At the ML-DFT-r2SCAN level, Mo$_{10}$Cu$_5$Ta$_3$As$_2$O$_{40}$ in C2, No. 5 shows an effective LO phonon energy ħω_LO of 58.5 meV.